Machine-learning estimates, not calculations

TaB(001)/HgI2(001) by surrogate r2SCAN+rVV10 (remark: this method failed a lab check: work of separation) => ideal work of separation (W_sep) 1.49 J m-2
AuSn(0001)/FePt(001) by surrogate r2SCAN+rVV10 => ideal work of separation (W_sep) 3.45 J m-2